Estimates for ideal, clean interfaces

[surrogate r²SCAN+rVV10] film of TiB2(10-12) on PdCu3(110): work of separation per unit area = 3.82 J m-2
[surrogate r²SCAN+rVV10] film of LaGa2(10-12) on TaN(11-20) (P-62m): work of separation per unit area = 2.17 J m-2
[surrogate r²SCAN+rVV10] film of HfSi2(001) on BiOF(001) (remark: this method failed a lab check: work of separation): work of separation per unit area = 1.02 J m-2
[surrogate r²SCAN+rVV10] film of tetragonal MoO2(100) on ilmenite-type CaSnO3(01-12) (remark: this method failed a lab check: work of separation): work of separation per unit area = 1.02 J m-2
[surrogate r²SCAN+rVV10] film of TiB2(0001) on Ti2AlC(0001): work of separation per unit area = 8.42 J m-2
[surrogate r²SCAN+rVV10] film of CrSb(0001) on Ti5Si3(0001): work of separation per unit area = 3.11 J m-2
[surrogate r²SCAN+rVV10] film of YSi(001) on SrSn(111): work of separation per unit area = 1.07 J m-2
[surrogate r²SCAN+rVV10] Zn(0001)/OsB2(210) (ruthenium diboride type) interface (remark: this method has passed no lab check, and failed one on pairs that react): interface separation energy = 2.1 J m-2
[surrogate r²SCAN+rVV10] film of AlTi4N3(0001) on rhombohedral InSe(0001) (remark: this method failed a lab check: work of separation): work of separation per unit area = 2.37 J m-2
[surrogate r²SCAN+rVV10] P-421m BaSe3(101) on Fm-3m Na2Se(111): work of separation per unit area = 0.36 J m-2
[surrogate r²SCAN+rVV10] film of AuSn4(110) on LaP(100) (remark: this method failed a lab check: work of separation): work of separation per unit area = 1.11 J m-2
[surrogate r²SCAN+rVV10] film of CoGa(110) on β-W(110): work of separation per unit area = 4.5 J m-2
[surrogate r²SCAN+rVV10] film of VN(100) on Cu3Au(110): work of separation per unit area = 1.95 J m-2
[surrogate r²SCAN+rVV10] film of HfIr3(111) on SrMnO3(111) (remark: this method failed a lab check: work of separation): work of separation per unit area = 3.05 J m-2
[surrogate r²SCAN+rVV10] I4/mcm Hf2Ge(211) on I4/mcm Cr5B3(101): work of separation per unit area = 4.75 J m-2
[surrogate r²SCAN+rVV10] Fddd Sc2Te3(001) on Pnma LaYO3(100): work of separation per unit area = 1.42 J m-2
[surrogate r²SCAN+rVV10] Ca(001)/MgB2(10−11) (aluminium diboride type) interface (remark: this method has passed no lab check, and failed one on pairs that react): interface separation energy = 1.71 J m-2
[surrogate r²SCAN+rVV10] film of NiTiO3(0001) on SrGeTeO6(0001): work of separation per unit area = 1.57 J m-2
[surrogate r²SCAN+rVV10] film of Mo(111) on ZrRh3(110): work of separation per unit area = 5.39 J m-2
[surrogate r²SCAN+rVV10] film of LaPd3(111) on TiS2(0001) (remark: this method failed a lab check: work of separation): work of separation per unit area = 1.78 J m-2
[surrogate r²SCAN+rVV10] film of TaB(111) on Cr3C2(001): work of separation per unit area = 4.88 J m-2
[surrogate r²SCAN+rVV10] film of V2AlC(0001) on CoSi(111): work of separation per unit area = 4.93 J m-2
[surrogate r²SCAN+rVV10] film of NaNO3(10-11) on BeSe(110): work of separation per unit area = 0.19 J m-2
[surrogate r²SCAN+rVV10] film of Li2S(110) on SrTiO3(110): work of separation per unit area = 1.27 J m-2
[surrogate r²SCAN+rVV10] film of CoGa3(001) on KN3(001) (remark: this method failed a lab check: work of separation): work of separation per unit area = 0.85 J m-2
[surrogate r²SCAN+rVV10] film of In(001) on PtSe2(0001): work of separation per unit area = 0.55 J m-2
[surrogate r²SCAN+rVV10] film of MnAs(10-11) on Pt2Si(101): work of separation per unit area = 2.13 J m-2
[surrogate r²SCAN+rVV10] film of HfPdSn(110) on Bi2Sn2O7(110): work of separation per unit area = 1.71 J m-2
[surrogate r²SCAN+rVV10] film of WC(10-10) on TiSb2(110): work of separation per unit area = 2.9 J m-2
[surrogate r²SCAN+rVV10] film of Ti3AlN(110) on CuAl(001): work of separation per unit area = 3.95 J m-2
[surrogate r²SCAN+rVV10] film of TaC(100) on SrS(100) (remark: this method failed a lab check: work of separation): work of separation per unit area = 0.63 J m-2
[surrogate r²SCAN+rVV10] film of PtSn(10-10) on Co2FeAl(110): work of separation per unit area = 2.8 J m-2